ML estimates for materials that may not exist

orthorhombic GdBiCr₂O₆ in Pmn2₁, #31 was studied in ML-G0W0 with spin-orbit coupling, where its estimated band gap equals 3.27 eV.

orthorhombic MgPdCl₄ in Imma, #74 was studied in ML-hybrid DFT (HSE06), where its estimated band gap equals 2.57 eV.